Estimates, from a fitted model

Columns: ML-estimated formation enthalpy [eV/atom]; ML-estimated highest phonon frequency ω_max [cm⁻¹]; ML-estimated bulk modulus K [gigapascals]; ML-estimated tensile modulus [gigapascals]; ML-estimated volume per atom [Å³]
BiS0.9Se0.1I = -0.40 290 24 30.5 30.2
Ta3Te4 = -0.42 220 56 83 25.7
MgB12 = -0.15 1100 200 442 7.66
MgTeSeSO8 = -1.56 1100 39 62 13.52
TlIO2F2 = -1.11 720 23 26.3 18.07
Hf2Zr3Si3C2 = -0.96 570 170 269 15.81
NiPb2 = -0.02 150 71 67 21.4
CuI2 = -0.23 180 18 22.9 32.1